Estimated by a model fitted to DFT

Within ML-predicted HSE06, substitutional W on the Hf sublattice next to a C_i interstitial in polar orthorhombic HfO2 is found to have an energy gain upon W_Hf(-4) + C_i(-2) → W_Hf–C_i(-6) of 0.27 eV.
A complex of N at an O site and interstitial Cu in m-ZrO2 was studied in ML-HSE06, where its association energy for N_O(+4) + Cu_i(+2) → N_O–Cu_i(+6) equals -1.13 eV.
Within estimated HSE06, the Sc_Hf-Hf_i pair in HfZrO4 (space group Pc) (an ordered alloy) is found to have a fixed-charge binding energy for Sc_Hf(-1) + Hf_i(-2) → Sc_Hf–Hf_i(-3) of 0.12 eV.
C at an interstitial site with an interstitial Cl atom as its nearest neighbour in wurtzite GaN (space group P63mc) was studied in ML-estimated HSE06, where its neutral complex dissociation energy equals 1.57 eV.
The nearest-neighbour pair of Ga substituting for C and a single B atom replacing Si in 4H-SiC (space group P63mc) was studied in estimated HSE06, where its fixed-charge binding energy for B_Si(-1) + Ga_C(0) → B_Si–Ga_C(-1) equals 1.27 eV.
P on O's site next to P on Si's site in α-quartz SiO2 (space group P3221) was studied in ML-predicted HSE06, where its binding energy (positive if they attract) (Fermi level at the conduction band's bottom) equals 0.76 eV.
Within estimated HSE06, Sn on Ga's site next to interstitial C in beta-Ga2O3 (space group C2/m) is found to have an energy released by the reaction Sn_Ga(+1) + C_i(0) → Sn_Ga–C_i(+1) of 0.07 eV.
A complex of S replacing an O atom and an Y atom occupying an In site in bixbyite In2O3 was studied in ML-HSE06, where its binding energy of the pair in charge state +6 equals 0.08 eV.
A complex of the Na_Mg substitutional defect and Zn substituting for Mg at nearest-neighbour separation in MgO (space group Fm-3m) was studied in ML-estimated HSE06, where its binding energy (positive if they attract) (Na_Mg(0) + Zn_Mg(+1) → Na_Mg–Zn_Mg(+1)) equals 0.64 eV.